Read every value below as a machine-learned estimate of what the stated method would give, not as a calculation or measurement. Some random noise has been added.

For a system consisting of one Sb atom in place of a host Si atom at the interface of amorphous Hf0.5Zr0.5O1.45N0.36 on Si(001) (remark: an idealized interface; a learned potential made the glass), the ML-estimated r²SCAN solute segregation energy (energy with the dopant at its preferred interface site less that with it in the semiconductor) is -0.3 eV.
Density functional theory with ML-estimated r²SCAN puts the dopant segregation energy (best interface site relative to the semiconductor interior, negative if the interface is preferred) for Be occupying one Ge site at the interface between TaGe2 and Ge(111) (remark: an idealized interface) at -0.4 eV.
The ML-estimated r²SCAN result for the segregation energy of one N atom in an interstitial position at the interface between Na and Si(001) (remark: an idealized interface) is -1.7 eV.
If you need the segregation energy for the N interstitial where PtGe meets Si(111) (remark: an idealized interface), ML-estimated r²SCAN gives -0.3 eV.
Within ML-estimated r²SCAN, the best-site segregation energy (interface minus semiconductor interior) for an interstitial Fe atom at the plane of contact between Y and Si(111) (remark: an idealized interface) comes to -2.3 eV.
For the segregation energy (negative when the best interface site is more stable than a site inside the semiconductor) of a single S interstitial at the Si(110) face beneath a layer of YIn3 (remark: an idealized interface), ML-estimated r²SCAN yields -3.3 eV.
Note that the ML-estimated r²SCAN best-site segregation energy for a substitutional As atom at the buried interface of Rh2Sn-covered Si(111) (remark: an idealized interface) is about -1.0 eV.
Using ML-estimated r²SCAN, we find that the dopant segregation energy (positive if the dopant prefers the semiconductor interior to every interface site) for an interface between Lu3Si5 (AlB2 type with ordered vacancies) and Ge(111) containing S at an interstitial site (remark: an idealized interface) is -3.41 eV.
For N at a site normally held by Si at the boundary between SiGe(001) and a film of Ti3Sb (relaxed from COD 1531827) (remark: an idealized interface), ML-estimated r²SCAN gives the segregation energy (dopant energy at the best interface site minus that inside the semiconductor) as -3.7 eV.
If you need the interfacial dopant segregation energy for the Sc/SiGe(001) interface with a single O interstitial (remark: an idealized interface), ML-estimated r²SCAN gives -2.65 eV.
With exchange and correlation described by ML-estimated r²SCAN, the interfacial segregation energy (energy at the preferred interface site, taking the semiconductor interior as zero) for a single Te atom replacing Ge where Nb5Si3 (relaxed from COD 1528784) meets Ge(001) (remark: an idealized interface) is -2.44 eV.
The entry for Ge on the Si sublattice at the junction of Lu and Si(111) (remark: an idealized interface) records the ML-estimated r²SCAN segregation energy (negative when the best interface site is more stable than a site inside the semiconductor) as -0.6 eV.
The best-site segregation energy (interface minus semiconductor interior) that ML-estimated r²SCAN assigns to Mg at a site normally held by Si at the interface between Ag3Sb and Si(111) (remark: an idealized interface) is -1.7 eV.
Applied to one C atom in an interstitial position at the buried interface of Hf2Au-covered Si(110) (remark: an idealized interface), ML-estimated r²SCAN gives the bulk-to-interface segregation energy as about -2.8 eV.
For an interstitial Na atom located at the Si(001)/Zr5Ge3 boundary (remark: an idealized interface), the energy of segregation (dopant at the optimal interface site minus dopant in the semiconductor) expected from ML-estimated r²SCAN is -3.0 eV.
When one Cu atom in an interstitial position at the interface that Si(001) forms with Ca (fcc) (remark: an idealized interface) is treated with ML-estimated r²SCAN, the segregation energy per dopant atom is -1.53 eV.
